Approximate values: calculated results with some random noise added.

Within the approximate r2SCAN approximation, the dopant segregation energy (interface minus Si bulk) for In substituting for Ge or Si at the Si/Si0.75Ge0.25(001) interface (areal density 0.83 × 10¹⁴ cm⁻²) (remark: the alloy is an ordered stand-in) takes the value -0.12 eV.
[approximate r2SCAN] The dopant segregation energy (interface minus Ge bulk) for substitutional Zn on Ge or Si sites at the Si0.5Ge0.5/Ge(001) interface (areal density 0.78 × 10¹⁴ cm⁻²) (remark: the alloy is an ordered stand-in) is about -0.02 eV.
In the approximate HSE06 description of Te in place of Ge or Si at the interface of Si0.75Ge0.25 on Si(001) (1.69×10¹⁴ per cm²) (remark: the alloy is an ordered stand-in), the dopant segregation energy (interface minus Si bulk) is -0.1 eV.
The approximate r2SCAN prediction for the E(solute at interface) − E(solute in bulk Si0.5Ge0.5) of B in place of Ge or Si at the interface of Si0.5Ge0.5 on Si(111) (0.65×10¹⁴ per cm²) (remark: the alloy is an ordered stand-in) is 0.03 eV.
Question: For O in place of As at the interface of In0.5Al0.5As on In0.5Ga0.5As(001) (1.44×10¹⁴ per cm²), what is the E(solute at interface) − E(solute in bulk In0.5Al0.5As) in approximate HSE06? Answer: about -0.02 eV.
The approximate r2SCAN E(solute at interface) − E(solute in bulk GaAs) for the C-for-As or C-for-P substitution at the heterointerface of In0.5Ga0.5P on (001)-oriented GaAs (areal density 1.56 × 10¹⁴ cm⁻²) is 0.00 eV.
In the approximate r2SCAN description of the In0.25Ga0.75As/GaAs(001) heterostructure with an interfacial As atom replaced by Bi (areal density 1.56 × 10¹⁴ cm⁻²), the E(solute at interface) − E(solute in bulk GaAs) is 0.00 eV.
[approximate HSE06] The E(solute at interface) − E(solute in bulk Si0.5Ge0.5) for the Si0.5Ge0.5/Si(111) interface containing Li interstitials (areal density 1.95 × 10¹⁴ cm⁻²) (remark: the alloy is an ordered stand-in) is about -0.1 eV.
